# A fitted model's guesses (not calculations)

formula & symmetry & system & method & remark & result \\
\hline
ordered CaIn$_{0.8}$Ga$_{0.2}$ & P4/mmm & - & ML-DFT (r2SCAN) & - & bulk elastic modulus 38.6 GPa \\
junction between Si$_{0.34375}$Ge$_{0.65625}$ and Si$_{0.875}$Ge$_{0.03125}$Sn$_{0.09375}$, pseudomorphic on Si(001) & - & - & ML-HSE06 + SOC & this method failed a lab check & ΔE$_{v}$ (Si$_{0.34375}$Ge$_{0.65625}$ relative to Si$_{0.875}$Ge$_{0.03125}$Sn$_{0.09375}$) 0.27 eV \\
BaAgSb & Pnma & C incorporated on the Sb sublattice & ML-r2SCAN with HSE06 band edges & further charges may be stable & ε(1-/0) − E$_{v}$ 0.02 eV \\
GaNb$_{14}$Mo & Cmmm & - & ML-DFT (r2SCAN) & - & ΔE$_{f}$ -0.04 eV per atom \\
W$_{2}$C(101) (Pbcn)/ZnTe(110) (F$\bar{4}$3m) junction & - & - & ML-r2SCAN+rVV10 & this method failed a lab check & interface separation energy 1.93 J/m² \\
amorphous Ba49Ca36Co15 oxide & - & - & ML-r2SCAN+rVV10 & a learned potential made the glass & modulus of elasticity 47.7 GPa \\
monolayer BiOBr supported on ZrTe$_{2}$ & - & - & ML-r2SCAN+rVV10 with HSE06 band edges & this method failed a lab check & n-type barrier height 0.13 eV \\
Y$_{4}$PtAsTe$_{2}$ & P2/m & - & ML-r2SCAN+rVV10 & - & shear modulus 36.4 GPa \\
Sc2Te3 & R-3c & (01-12) surface & ML-r2SCAN+rVV10 & - & E$_{vac}$ − E$_{VBM}$ 5.39 eV \\
WMoSe$_{2}$S$_{2}$ & P$\bar{6}$m2 & Cl incorporated on the S sublattice, under the most favorable growth conditions for the defect & ML-r2SCAN+rVV10 with HSE06 band edges & further charges may be stable & formation energy (E$_{F}$ = E$_{g}$/2) 0.90 eV \\
Ga2SiO5 & P-1 & - & ML-hybrid DFT (HSE06) & - & predicted bandgap 5.58 eV \\
CsSn$_{2}$VF$_{8}$ & P$\bar{1}$ & - & ML-r2SCAN+U+rVV10 & - & predicted bandgap 1.85 eV \\
amorphous Co66Al18Ti16 & - & - & ML-DFT (r2SCAN) & a learned potential made the glass; the modulus is about 15% above a fully relaxed glass's & modulus of elasticity 150 GPa \\
C$_{20}$H$_{14}$Cl$_{2}$N$_{2}$ & P$\bar{1}$ & - & ML-r2SCAN+rVV10 & - & effective mass of electrons 4.4 m_0 \\
GeBAsO$_{5}$ & Cm & - & ML-hybrid DFT (HSE06) & - & ε$_{inf}$ 2.87 \\
Au & Fm-3m & dilute Rh solute & ML-DFT (r2SCAN) & - & solution enthalpy referenced to the pure solute element 0.53 eV \\
stack of two NbO$_{2}$Br monolayers & - & - & ML-r2SCAN+rVV10 & this method failed a lab check & separation work 0.251 J/m² \\
AlTaO$_{4}$ & Pbcn & H interstitial & an ML model of the study of a defect (r2SCAN, against HSE06's band edges) & further charges may be stable & defect formation energy E$_{f}$ (E$_{F}$ at midgap, most favorable chemical potentials) 0.14 eV \\
Ti$_{2}$AlN(0001) (P6$_{3}$/mmc)/InGa$_{3}$N$_{4}$(010) (Cm) [wurtzite (11-20)] junction & - & - & ML-r2SCAN+rVV10 & this method failed a lab check & interface separation energy 3.94 J/m² \\
monolayer HfS$_{2}$ supported on Bi(01$\bar{1}$2) & - & - & ML-r2SCAN+rVV10 with HSE06 band edges & this method failed a lab check & n-type barrier height 0.26 eV \\
PrHg(110) (Pm$\bar{3}$m) contact to CeO$_{2}$(111) (Fm$\bar{3}$m) & - & - & ML-r2SCAN+rVV10 with HSE06 band edges & this method failed a lab check; 4f levels left out & n-type barrier height 0.70 eV \\
amorphous P79Mg21 oxide & - & - & ML-r2SCAN+rVV10 & a learned potential made the glass & formation energy E$_{f}$ -2.46 eV per atom \\
Hf$_{6}$Ga$_{3}$Ge$_{7}$Te$_{2}$ & I$\bar{4}$m2 & (116) surface & ML-r2SCAN+rVV10 & - & surface energy per unit area 1.28 J/m² \\
NiB$_{48}$As$_{8}$ & Cm & H interstitial & an ML model of the study of a defect (r2SCAN, against HSE06's band edges) & further charges may be stable & defect formation energy E$_{f}$ (E$_{F}$ at midgap, most favorable chemical potentials) 1.67 eV \\